Surrogate-model predictions

compound  theory  work of separation W_sep [J m-2]
Fm-3m Co2FeAl(110) on a Pm-3n Mo3Ga(110) substrate  estimated r²SCAN+rVV10  4.72